Machine-learning estimates, not calculations

hexagonal germanium(IV) oxide, N-Ca pair (N(O)–Ca(Ge)) by ML-predicted HSE06 (remark: shallow levels aren't counted) => transition level above valence band (0/-1) 3.08 eV
monoclinic HfO2 (space group P21/c), Fe on Hf's site next to In on Hf's site by ML-predicted HSE06 (remark: shallow levels aren't counted) => transition level above valence band (-1/-2) 1.43 eV
cubic MgO (magnesium monoxide) (space group Fm-3m, #225), In-Be pair (In(Mg)–Be(Mg)) by ML-predicted HSE06 (remark: shallow levels aren't counted) => transition level above valence band (+2/+1) 0.02 eV
monoclinic zirconium(IV) oxide, K-Ti pair (K(i)–Ti(Zr)) by ML-HSE06 (remark: shallow levels aren't counted) => transition level above valence band (+1/0) 3.4 eV
theta-aluminum(III) oxide (space group C2/m, #12), Si-In pair (Si(O)–In(Al)) by surrogate HSE06 (remark: shallow levels aren't counted) => transition level above valence band (+2/0) 2.67 eV
hexagonal lanthanum sesquioxide, vacancy-Sn pair (V(La)–Sn(La)) by ML-estimated HSE06 (remark: shallow levels aren't counted) => transition level above valence band (-4/-6) 5.24 eV
diamond cubic elemental silicon, Li-H pair (Li(i)–H(i)) by ML-estimated HSE06 (remark: shallow levels aren't counted) => transition level above valence band (+2/0) 0.09 eV
monoclinic ordered Hf0.5Zr0.5O2 (space group Pc, #7), S-In pair (S(O)–In(Hf)), modeled as an ordered alloy by surrogate HSE06 (remark: shallow levels aren't counted) => transition level above valence band (+3/+1) 1.8 eV